Output of a DFT surrogate for materials that may not exist:

1. Sr₇CuMg₈O₁₆ in P1: ML-r²SCANh formation enthalpy -2.75 eV per atom
2. Sc₄Bi₂Sb₃S₃ in R-3m: ML-r2SCAN Drude plasma frequency calculated with r2SCAN 3.43 eV
3. AlGaN₂(000-1) contacted by La₂Sn₅: ML-r²SCAN with HSE06 band edges (remark: this method failed a lab check) barrier height Φ_Bn 2.36 eV
4. (100) Sr₅Zn₂O₇ surface in Cmc2₁: ML-r2SCAN valence band maximum below the vacuum level 3.51 eV